(TiO2)0.59(ZrO2)0.41 glass by ML-r2SCAN+rVV10 (remark: a learned potential made the glass) => ΔEf -3.5 eV atom⁻¹
37.2Ta2O5·27.7ZrO2·26.3MgO·8.8La2O3 glass by ML-r2SCAN+rVV10 (remark: a learned potential made the glass) => ΔEf -3.3 eV atom⁻¹
Ge31Te28Se17S24 glass by ML-r2SCAN+rVV10 (remark: a learned potential made the glass) => ΔEf -0.1 eV atom⁻¹
Al0.59Hf0.17Si0.14Zr0.1O0.257N0.966 glass by ML-r2SCAN+rVV10 (remark: a learned potential made the glass) => ΔEf -1.8 eV atom⁻¹
amorphous Si53Ge29P18 oxide by ML-r2SCAN+rVV10 (remark: a learned potential made the glass) => ΔEf -2.5 eV atom⁻¹
Mg29As46Se25 glass by ML-r2SCAN+rVV10 (remark: a learned potential made the glass) => ΔEf -0.6 eV atom⁻¹
amorphous Ti56La36Ta8 oxide by ML-r2SCAN+rVV10 (remark: a learned potential made the glass) => ΔEf -3.5 eV atom⁻¹
amorphous As38Al14Se48 by ML-r2SCAN+rVV10 (remark: a learned potential made the glass) => ΔEf -0.3 eV atom⁻¹
amorphous Ta50Si14Te36 by ML-r2SCAN+rVV10 (remark: a learned potential made the glass) => ΔEf -0.2 eV atom⁻¹
non-crystalline Fe82Sc8Si10 by ML-r2SCAN (remark: a learned potential made the glass) => ΔEf 0.0 eV atom⁻¹
62.2HfO2·34.2SiO2·3.6Al2O3 glass by ML-r2SCAN+rVV10 (remark: a learned potential made the glass) => ΔEf -3.4 eV atom⁻¹
Zr0.83Y0.1Al0.07O1.514N0.267 glass by ML-r2SCAN+rVV10 (remark: a learned potential made the glass) => ΔEf -3.3 eV atom⁻¹
non-crystalline W45Fe38B17 by ML-r2SCAN (remark: a learned potential made the glass) => ΔEf 0.2 eV atom⁻¹
amorphous Mn74B16N10 by ML-r2SCAN (remark: a learned potential made the glass) => ΔEf 0.0 eV atom⁻¹
non-crystalline Pb67Ge16As17 by ML-r2SCAN+rVV10 (remark: a learned potential made the glass) => ΔEf 0.0 eV atom⁻¹
non-crystalline Ni85B15 by ML-r2SCAN (remark: a learned potential made the glass) => ΔEf 0.0 eV atom⁻¹
49.2Ta2O5·36.1SiO2·14.8Y2O3 glass by ML-r2SCAN+rVV10 (remark: a learned potential made the glass) => ΔEf -3.2 eV atom⁻¹
53TiO2·31TeO2·16PbO glass by ML-r2SCAN+rVV10 (remark: a learned potential made the glass) => ΔEf -2.4 eV atom⁻¹
amorphous In65Sn24Hf11 oxide by ML-r2SCAN+rVV10 (remark: a learned potential made the glass) => ΔEf -2.0 eV atom⁻¹
amorphous Fe55Co28Lu17 by ML-r2SCAN (remark: a learned potential made the glass) => ΔEf 0.0 eV atom⁻¹
(La2O3)0.65(Bi2O3)0.35 glass by ML-r2SCAN+rVV10 (remark: a learned potential made the glass) => ΔEf -2.8 eV atom⁻¹
Co13Si68B19 glass by ML-r2SCAN (remark: a learned potential made the glass) => ΔEf 0.2 eV atom⁻¹
59HfO2·25.1ZnO·9.3Ta2O5·6.6ZrO2 glass by ML-r2SCAN+rVV10 (remark: a learned potential made the glass) => ΔEf -3.2 eV atom⁻¹
77.3TiO2·22.7Y2O3 glass by ML-r2SCAN+rVV10 (remark: a learned potential made the glass) => ΔEf -3.6 eV atom⁻¹